Estimates, from a fitted model

Columns: ML-estimated volume per atom [Å^3]; ML-estimated bulk modulus K [gigapascals]; ML-estimated melting point [K]
PrCI = 26.6 37 1407
Cs2MgCdC6O6 = 15.76 48 1052
Bi3VSb2O10 = 14.94 56 1194
SnPF4C5NO3 = 15.32 10 528
Ta5RbO13 = 13.63 150 1889
NH4Mg2BO3F2 = 8.71 59 966
Ba4SrH8IClO = 20.0 31 1147
GaVO4 = 11.91 110 1305
MoV8Pr4O29 = 14.31 77 1411
MnCa(SeCN)4 = 21.3 19 665
Ni2AsHO5 = 10.64 90 1375
CrH12ClN4Br2 = 11.70 18 558
Cl6Ge2O4Re4Ru = 21.2 30 920
Al4Zn9Sr = 16.89 76 1068
RbY2InS4O9 = 16.70 49 1170
Ba17Nd16Mg8Pt4O57 = 15.14 120 1967
Zn2K6SiP6O22 = 14.55 46 1145
Si10B2H8O (P-1, no. 2) = 15.18 26 686
GaSb2O15C5Cl4 = 15.87 20 672
CeSr2S3F2 = 21.4 63 1693
LaCa2H7 = 12.22 51 1215
Li2Sn0.5Al0.5Pt = 14.64 90 1351
Ga4NiHf = 15.77 110 1104
CsScAg = 39.4 14 791